Output of a DFT surrogate for possibly hypothetical materials (not calculations)

melt-quenched amorphous Se₄₁Sn₃₆Te₂₃
functional: ML-r²SCAN+rVV10
remark: a learned potential made the glass
mass density ρm: 5.50 g cm⁻³

melt-quenched amorphous Zn₀.₅₄Sn₀.₄₁In₀.₀₅O₁.₄₃₅
functional: ML-r²SCAN+rVV10
remark: a learned potential made the glass
mass density ρm: 6.23 g cm⁻³

melt-quenched amorphous Se₆₈Ge₁₇Sb₁₅
functional: ML-r²SCAN+rVV10
remark: a learned potential made the glass
mass density ρm: 4.55 g cm⁻³

melt-quenched amorphous Si₀.₃₉Al₀.₃₅B₀.₂₆O₁.₃₈N₀.₂₁
functional: ML-r²SCAN+rVV10
remark: a learned potential made the glass
mass density ρm: 2.46 g cm⁻³

melt-quenched amorphous Zr₀.₇Si₀.₁₈Al₀.₁₂O₁.₆₆N₀.₁₈
functional: ML-r²SCAN+rVV10
remark: a learned potential made the glass
mass density ρm: 4.75 g cm⁻³

melt-quenched amorphous La₂O₃-doped ZrO₂ (19.8 mol% La₂O₃)
functional: ML-r²SCAN+rVV10
remark: a learned potential made the glass
mass density ρm: 5.75 g cm⁻³

a-Co₇₂P₂₁W₇
functional: ML-r²SCAN
remark: a learned potential made the glass
mass density ρm: 9.20 g cm⁻³

melt-quenched amorphous B₅₄Ta₄₆
functional: ML-r²SCAN
remark: a learned potential made the glass
mass density ρm: 12.70 g cm⁻³

melt-quenched amorphous Ti₅₃P₄₇
functional: ML-r²SCAN
remark: a learned potential made the glass
mass density ρm: 4.35 g cm⁻³

a-Fe₇₄Zr₂₆
functional: ML-r²SCAN
remark: a learned potential made the glass
mass density ρm: 7.38 g cm⁻³

amorphous W71Cu19Hf10
functional: ML-r²SCAN
remark: a learned potential made the glass
mass density ρm: 16.43 g cm⁻³

melt-quenched amorphous In₀.₅₈Ga₀.₃₈Sn₀.₀₄O₁.₅₂
functional: ML-r²SCAN+rVV10
remark: a learned potential made the glass
mass density ρm: 6.33 g cm⁻³